Estimates only: a machine-learned model predicted what each named method would give, and no value below is a calculation or measurement. Some random noise has been added.

In the ML-predicted HSE06 description of Y substituting for Ga and the N interstitial side by side in InGaZnO4, the association energy (energy released on pairing, with all species neutral) is 0.10 eV.
Here the interstitial detachment energy (cost of moving the added interstitial far from the cluster, all species neutral) for interstitial Hf held at a dopant-vacancy complex of composition Se4V in Si is given by ML-predicted HSE06 as about 0.9 eV.
Here the energy of segregation (dopant at the optimal interface site minus dopant in the semiconductor) for H at an interstitial site at the junction of Sn (white tin) and SiGe(110) (remark: an idealized interface) is given by ML-predicted r2SCAN as -1.4 eV.
When the Rh(111)/tetragonal zirconia-type HfO2(001) stack with 13.1 atoms/nm² of P between the layers (remark: this method failed a lab check: a work of adhesion's change between two substrates) is treated with ML-predicted r2SCAN+rVV10, the relaxed separation work is 0.3 J/m².
The value we adopt for the ML-predicted r2SCAN+rVV10 work of separation (relaxed separated slabs minus the joined interface, per unit area, with the impurity on its preferred side) of Co-ended FeSi-type CoSi(111) covered first with 13.6 atoms/nm² of N and then with Sn(100) (remark: this method has passed no lab check, and failed one on pairs that react) is 1.53 J/m².
We report the ML-predicted r2SCAN+rVV10 relaxed work of separation (cost per unit area of detaching the film, with the impurity on the more favourable face) for an interface holding Ti impurities at 7.3e14 cm⁻² between NiAl(110) and TaN(110) (rock salt structure) (remark: this method has passed no lab check, and failed one on pairs that react) as 3.7 J/m².
